Provenance: each value below was estimated by a machine-learned model emulating the named method, and none was calculated or measured. Some random noise has been added.

If surrogate hybrid DFT (HSE06) is used for the complex formed by an interstitial F atom and Mn incorporated on the Sc sublattice in cubic scandia (Ia3̄), the resulting binding energy for neutral pair from neutral constituents (positive = bound) is about 1.44 eV.
With exchange and correlation described by surrogate hybrid DFT (HSE06), the Eb (positive = bound) for neutral defects for the complex formed by Re on the B site and the B vacancy in hexagonal BN is 4.4 eV.
What does surrogate hybrid DFT (HSE06) give for the binding energy (positive if they attract) (between neutral defects) of S on As's site next to interstitial Fe in cubic BAs (F-43m)? 0.7 eV.
Within surrogate hybrid DFT (HSE06), the binding energy (positive if they attract) (between neutral defects) for a nearest-neighbor Naᵢ–Se(O) pair in ceria (CeO₂) comes to -0.10 eV.
The surrogate hybrid DFT (HSE06) prediction for the binding energy (neutral defects, energy cost of separating the pair) of a Sb(Te)-Pd(Zn) pair in cubic ZnTe is 1.9 eV.
For the barium-boron pair (BaIn–BIn) in GaInO4Zn (No. 10, an ordered alloy), the surrogate hybrid DFT (HSE06) binding energy (positive if they attract) (between neutral defects) is about 0.91 eV.
[surrogate hybrid DFT (HSE06)] The binding energy (neutral pair from neutral constituents, energy released on pairing) for a defect pair of a Zn interstitial and a Zr interstitial in HfSiO4 (hafnium(IV) silicate) (I41/amd) is about -0.4 eV.
For the Al$_\text{i}$–Bi$_\text{In}$ complex in CuAu-I ordered InGaAs$_{2}$ (ordered mixed crystal), the pair binding energy (energy cost of separating the pair) for neutral defects expected from surrogate hybrid DFT (HSE06) is about 0.6 eV.
Surrogate hybrid DFT (HSE06) E_bind (positive means attraction) for neutral defects for bismuth at the oxygen position next to cobalt at an interstitial site (Bi_O–Co_i) in cuprite cuprous oxide: 1.64 eV.
Surrogate hybrid DFT (HSE06) predicts the pairing energy for neutral defects (> 0 is attractive) for a silver–fluorine defect pair (Ag(Sn)–F(i)) in α-tin monoxide to be 1.0 eV.
For the Eb (neutral pair from neutral constituents, positive if bound) of the complex formed by interstitial Pd and a Bi atom occupying an O lattice site (Pd_i–Bi_O) in anatase TiO2 (I41/amd), surrogate hybrid DFT (HSE06) yields 2.77 eV.
The binding energy for neutral pair from neutral constituents (positive = bound) that surrogate hybrid DFT (HSE06) assigns to interstitial Al next to interstitial Pt in rhombohedral LaAlO3 (R-3c) is about 1.2 eV.
[surrogate hybrid DFT (HSE06)] The pairing energy for neutral pair from neutral constituents (energy cost of separating the pair) for the Na-In pair (Na_Ce–In_Ce) in ceria (ceric oxide) (Fm-3m, #225) is -0.1 eV.
The entry for a complex of a C dopant on an O site and a Hf dopant on an Al site in alpha-aluminum oxide records the surrogate hybrid DFT (HSE06) binding energy Eb (neutral pair from neutral constituents, positive if bound) as 4.4 eV.
Our surrogate hybrid DFT (HSE06) estimate of the binding energy (positive if they attract) (between neutral defects) for the complex formed by a Si atom occupying a B lattice site and an interstitial Ta atom (Si_{B}–Ta_{i}) in hexagonal boron nitride is 1.4 eV.
Within surrogate hybrid DFT (HSE06), the association energy for neutral pair from neutral constituents (isolated defects minus complex) for the (Ti_In–Be_In) defect complex in cubic indium(III) oxide comes to 2.61 eV.
Within the surrogate hybrid DFT (HSE06) approximation, the binding energy (positive if they attract) (between neutral defects) for a zinc vacancy paired with vanadium in an interstitial position in GaInO₄Zn (P2/m, monoclinic, ordered alloy) takes the value 8.2 eV.
